Estimates from a network trained on simulations.

When the (0001) KTa19N30 surface (P-62m) is calculated with ML-r²SCAN, the work function is 2.82 eV. We ran an ML model of a dielectric-dependent hybrid+SOC on a LaScO3/BaxSr1−xTiO3 (x = 0.5) heterostructure on a (001) PrScO3 substrate (remark: this method failed a lab check) and found that its hole barrier from the first layer into the second is -0.40 eV. When B migration by the vacancy mechanism in Co2AlB2 (Cmmm) (path: the easiest) is calculated with ML-r2SCAN on a learned potential's paths, the migration barrier is 0.71 eV. When amorphous Ge21.1Sc14.7O64.2 is calculated with ML-r2SCAN+rVV10 (remark: a learned potential made the glass), the formation energy is -2.49 eV/atom.